Estimates, from a fitted model

# ML-estimated hardness [GPa]; ML-estimated Debye temperature θ_D [K]
Si8V11: 12 644
K3Nb2SbSe11: 1.2 168
V0.55Ti0.45: 3.3 292
Ba3Ge2Al6O16: 9 474
cubic CrGeMnRu (F-43m): 6.7 411
BaSr2Sb2: 1.6 179
Eu3Si5 (Cmcm): 4.8 309
V5Ga: 6.0 438